Surrogate-model predictions for real and hypothetical materials (not simulated directly):

[ML-DFT-r2SCAN] NaInSnSe4 (space group C2): Young's modulus (Y) = 22.0 GPa
[ML-DFT-r2SCAN] TaRe₃C₆ (space group P6₃/mcm): Young's modulus (Y) = 593 GPa
[ML-DFT-r2SCAN] Fe₁₃In₇O₃₀ (space group P1): Young's modulus (Y) = 183 GPa
[ML-r²SCAN+rVV10] Sr₃GeO (space group Im-3): Young's modulus (Y) = 91 GPa
[ML-r²SCAN+rVV10] Y3MnAlSe7 (space group P63): Young's modulus (Y) = 82 GPa
[ML-DFT-r2SCAN] HfVPt₂ (space group P4/mmm): Young's modulus (Y) = 257 GPa
[ML-DFT-PBEsol] HfSc₃V₆Si₂ (space group P3m1): Young's modulus (Y) = 128 GPa
[ML-r²SCAN+rVV10] Y₄SiPTe₂ (space group P2/m): Young's modulus (Y) = 120 GPa